At the ML-r2SCAN+rVV10 with HSE06 band edges level, the V₂O₅ (001) [P2₁/m]/GeSb₂Te₄ (0001) [R-3m] heterojunction shows a valence offset (film less substrate) of -2.7 eV.
At the ML-r2SCAN level, FeTaTiB amorphous alloy (atomic ratio Fe:Ta:Ti:B = 29:18:17:36) (remark: a learned potential made the glass) shows a formation energy of -0.2 eV/atom.
According to ML-r2SCAN, NiZrNb amorphous alloy (atomic ratio Ni:Zr:Nb = 74:18:8) (remark: a learned potential made the glass) has a density of 8.6 g/cm³.
At the ML-r2SCAN+rVV10 level, DySb₂AsSe₅Te (space group P1) shows an energy of formation of -0.7 eV/atom.
At the ML-HSE06 level, the (0 1 0) surface of CoSiF₆·4H₂O (space group P2₁/c) (from the bulk band edges) shows an ionization energy of 7.1 eV.
According to ML-r2SCAN+rVV10 with HSE06 band edges, the TiO₂ (100) [P4₂/mnm]/BaTiF₆ (11-20) [R-3m] heterojunction has a valence offset (film less substrate) of 3.1 eV.
At the ML-r2SCAN+rVV10 with HSE06 band edges level, Cd(0001) on LiF(001) (rock salt structure) shows an electron barrier of 5.9 eV.
At the ML-r2SCAN, quasi-harmonic to first order level, NaMgIrH₆ (space group R-3m) shows a mean linear thermal expansion at 300 K by r2SCAN of 25 10⁻⁶/K.
At the ML-HSE06 with spin–orbit coupling level, the Ge/AlAs₀.₄₃₇₅P₀.₄₃₇₅Sb₀.₁₂₅ heterojunction, (001) orientation, at the in-plane lattice constant of Ge (remark: this method failed a lab check) shows a hole barrier from the first layer into the second of 1.1 eV.
According to ML-r2SCAN, the (010) surface of RhN2 (space group Cmmm) has a surface energy of 1.0 J/m2.
At the ML-r2SCAN with HSE06 band edges level, the Si(Y) defect in Ba₂Y₂O₅ (space group C2/m) (in the growth regime where the defect forms most readily) (remark: further charges may be stable) shows a formation energy with Fermi level in mid gap of 1.3 eV.
At the ML-HSE06 level, Li3InSe2Cl2 (space group P-4m2) shows an estimated band gap of 3.2 eV.
At the ML-r2SCAN level, Ca₃LaGaIr₂O₁₂ (space group R3m) shows an estimated band gap of 0.4 eV.
At the ML-r2SCAN level, Na4Al6Cu3Te3Se12 (space group Pmm2) shows an estimated band gap of 0.0 eV.
At the ML-r2SCAN with hybrid band edges level, amorphous ScTaO4 on SiGe (remark: a learned potential made the glass; this method failed a lab check) shows an electron barrier of 1.4 eV.
According to ML-r2SCAN, SrCaGa₄S₈ (space group Imm2) has a bulk modulus of 44 GPa.
According to ML-HSE06, BaHf₂Cd₄TeP₂O₁₆ (space group P-1) has an estimated band gap of 4.3 eV.
According to ML-r2SCAN, WMoCr (space group P3m1) has a plasma frequency of 5.8 eV.
According to an ML model of a dielectric-dependent hybrid with spin–orbit coupling, the YScO₃/CaSnO₃ heterojunction, (001) orientation, at the in-plane lattice constant of BaZr₀.₇₅Ti₀.₂₅O₃ (remark: this method failed a lab check) has an electron barrier from the first layer into the second of -2.7 eV.
At the ML-HSE06 level, AcCuO₂ (space group R-3m) shows an estimated band gap of 3.7 eV.
At the ML-r2SCAN+rVV10 level, amorphous Si48In39Al13 oxide (remark: a learned potential made the glass) shows a Young's modulus of 86 GPa.
At the ML-r2SCAN+rVV10 with HSE06 band edges level, the Rb₂O (110) [Fm-3m]/Sr₄Sb₂O (001) [I4/mmm] heterojunction, fit 3 shows a valence offset (film less substrate) of -1.7 eV.
According to ML-r2SCAN+U, Mn₃CrGe₂(PO₄)₆ (space group P1) has a hole mass of 11 m_e.
At the ML-HSE06 with spin–orbit coupling level, Hg0.5Zn0.5S/GaP on CdS(110) (remark: this method failed a lab check) shows a hole barrier from the first layer into the second of -0.7 eV.
At the ML-r2SCAN with HSE06 band edges level, the AsSi₂/Ge (110) interface (remark: this method failed a lab check) shows an electron barrier of 0.5 eV.
At the ML-HSE06 level, Sc₂ZnC₂ (space group I4/mmm) shows an estimated band gap of 0.0 eV.
At the ML-r2SCAN level, AcFeO₄ (space group C2/c) (absolute temperature 300 K) shows an isotopically pure lattice thermal conductivity of 5 W/(m K).
At the ML-r2SCAN level, NbNi₉In₂ (space group P4/mmm) shows a plasma frequency of 2.4 eV.
According to ML-r2SCAN on a learned potential's paths, interstitial germanium diffusion in NiPdGe (space group P4/nmm) (path: the easiest) has a migration barrier of 0.9 eV.
According to ML-PBEsol, the (3 1 -1) surface of HfZrN (space group C2/m) has a surface energy of 1.9 J/m2.
According to ML-r2SCAN, Ta₂Pt₉Al (space group P4/mmm) has an estimated band gap of 0.0 eV.
According to ML-r2SCAN+rVV10, H₂₈W₃C₂₆Cl₁₂O₁₁ (space group P-1) (absolute temperature 300 K) has an isotopically pure lattice thermal conductivity of 0.9 W/(m K).